Estimated by a model fitted to DFT

| compound | space group | case | theory | remark | result |
|---|---|---|---|---|---|
| CuAu-I ordered InGaAs2 | P-4m2 | Ca-on-In substitution in the first coordination shell of the C interstitial, an ordered alloy | ML-predicted HSE06 | shallow levels aren't counted | (0/-1) level measured from the valence band maximum 0.59 eV |
| 3C-SiC | - | chlorine replacing a carbon atom paired with oxygen at a carbon site | ML-estimated HSE06 | shallow levels aren't counted | +2/+1 level, VBM-referenced 1.75 eV |
| zinc-blende ZnSe | - | C on Se's site next to a vacancy of Se | ML-estimated HSE06 | shallow levels aren't counted | ε(+1/0) referenced to the valence band edge 0.48 eV |
| α-Al2O3 | - | nearest-neighbour pair of interstitial C and Sn on the Al sublattice | ML-HSE06 | shallow levels aren't counted | transition level for 0/-1 relative to the VBM 4.83 eV |
| rutile (TiO2) | - | La on Ti's site next to Y on Ti's site | estimated HSE06 | shallow levels aren't counted | transition level above valence band (0/-2) 0.6 eV |
| hexagonal La$_{2}$O$_{3}$ | P$\bar{3}$m1, #164 | lanthanum-site indium paired with a vanadium interstitial | ML-predicted HSE06 | shallow levels aren't counted | transition level ε(+1/0) measured from the VBM 4.08 eV |
| Si2N2O | Cmc21 | complex of Fe substituting for Si and one Sr atom in place of a host Si atom at nearest-neighbour separation | ML-estimated HSE06 | shallow levels aren't counted | transition level above valence band (0/-1) 1.53 eV |
| beta-Si3N4 | P63/m | substitutional Ga on the Si site as a nearest neighbour of Ga substituting for Si | ML-predicted HSE06 | shallow levels aren't counted | ε(0/-1) referenced to the valence band edge 0.68 eV |